Surrogate-model predictions

Compound & Functional & Remark & Work of separation [J/m²] \\
\hline
cubic V3Sb (111)/hexagonal WC (10-10) junction & ML-predicted r2SCAN+rVV10 & - & 4.48 \\
β-Ta2N (10-10)/tetragonal SnO2 (100) junction & ML-predicted r2SCAN+rVV10 & this method failed a lab check: work of separation & 3.58 \\
rhombohedral Ti5Al2C3 (0001)/rhombohedral BaNiF6 (11-20) junction & ML-predicted r2SCAN+rVV10 & this method failed a lab check: work of separation & 5.94 \\
tetragonal Bi2O2Se (101)/tetragonal ZnGeP2 (110) junction & ML-predicted r2SCAN+rVV10 & - & 0.47 \\
rhombohedral NaScO2 (10-14)/cubic Ag2MoO4 (110) junction & ML-predicted r2SCAN+rVV10 & - & 0.84 \\
cubic pyrochlore Ca2Ta2O7 (110)/rhombohedral SrNiF6 (10-10) junction & ML-predicted r2SCAN+rVV10 & - & 0.61 \\
hexagonal Cd (10-10)/orthorhombic AlGaN2 (100) [wurtzite (11-20)] junction & ML-predicted r2SCAN+rVV10 & this method failed a lab check: work of separation & 1.13 \\
tetragonal CuAl2 (110)/CsCl-type TiRe (100) junction & ML-predicted r2SCAN+rVV10 & - & 5.05 \\
Ni (111) coating on NbSi2 (11−21) & ML-predicted r2SCAN+rVV10 & this method has passed no lab check, and failed one on pairs that react & 4.41 \\
tetragonal Hf2Si (001)/face-centered cubic Al (100) junction & ML-predicted r2SCAN+rVV10 & - & 3.73 \\
hexagonal WC (10-10)/cubic GaAs (110) junction & ML-predicted r2SCAN+rVV10 & this method failed a lab check: work of separation & 1.66 \\
P21/c Ag2SiS3(001) on P-4m2 InGaSb2(001) [zincblende (100)] & ML-predicted r2SCAN+rVV10 & - & 1.1 \\
hexagonal Be (0001)/orthorhombic GaO2H (100) junction & ML-predicted r2SCAN+rVV10 & this method failed a lab check: work of separation & 0.45 \\
I4/mmm Gd2BiO2(001) on R-3m LaCuO2(01-12) & ML-predicted r2SCAN+rVV10 & this method failed a lab check: work of separation & 1.6 \\
4H SiC (0001)A/orthorhombic RuAs2 (010) junction & ML-predicted r2SCAN+rVV10 & - & 3.05 \\
Immm Nb3B4(001) on P-6m2 MoP(10-11) & ML-predicted r2SCAN+rVV10 & - & 4.65 \\